Machine-learning estimates, not calculations

- erbium antimonide (100) [Fm-3m] on tin telluride (100) [Fm-3m]: ML-r2SCAN+rVV10 (remark: this method failed a lab check: work of separation) separation work 1.01 J/m²
- I4/mmm ZrH2(101) on P21/c LaVO4(001): ML-r2SCAN+rVV10 (remark: this method failed a lab check: work of separation) separation work 1.04 J/m²
- P-3m1 Sb2Te(0001) on I4/mmm WSi2(001): ML-r2SCAN+rVV10 separation work 1 J/m²
- Pm-3m YPd3(111) on P4/mmm TaRu(101): ML-r2SCAN+rVV10 separation work 3.67 J/m²
- Fm-3m Rb2O(111) on Pm-3m CsCl(110): ML-r2SCAN+rVV10 separation work 0.23 J/m²
- Pm-3m Pd3Sn(110) on Fm-3m Pt(110): ML-r2SCAN+rVV10 separation work 4.38 J/m²
- I4/mmm In(110) on Pnma SrH2(011): ML-r2SCAN+rVV10 (remark: this method failed a lab check: work of separation) separation work 0.7 J/m²
- Fd-3m TiW(111) [bcc (111)] on P-6m2 ZrTe(11-20): ML-r2SCAN+rVV10 separation work 2.75 J/m²